A fitted model's guesses

Crystal	Method	Remark	Result
GaSb–GaAs1−xSbx (x = 0.125) heterointerface grown on AlAs0.3125Sb0.6875(001)	ML-HSE06 + spin-orbit coupling	this method failed a lab check	valence band offset ΔEv (positive if lower in GaAs0.875Sb0.125) 0.32 eV
Al0.0625Ga0.9375As0.125Sb0.875–InAs1−xPx (x = 0.625) heterointerface grown on GaSb(110)	ML-HSE06 + spin-orbit coupling	this method failed a lab check	valence band offset ΔEv (positive if lower in InAs0.375P0.625) 0.69 eV